Estimates, from a fitted model

# ML-estimated band gap E_g [eV]; ML-estimated thermal conductivity [W/(m K)]; ML-estimated volume per atom V₀ [Å³]; ML-estimated bulk modulus B [GPa]
Al2 Ge1 O6 Rb2 5.62 2.17 15.47 62
Li2 Mn1 S1 Te1 2.13 1.54 20.8 36.8
Rb₃Sb₁.₁Bi₀.₉Cl₉ 2.69 0.358 31.9 16.5
Ba₀.₉₇Sn₀.₀₃S (barium tin sulfide) 3.48 2.80 32.4 47.2
CsFe₂BiO₅ (cesium iron bismuth oxide) 1.90 2.30 15.89 65
AgYSi₀.₉₇Ge₀.₀₃S₄ 3.09 1.04 21.5 54
Ca3 Se2 Te1 (#71) 3.67 4.56 28.0 48.3
ZnTe₀.₉₄Se₀.₀₆ 2.20 7.2 27.8 51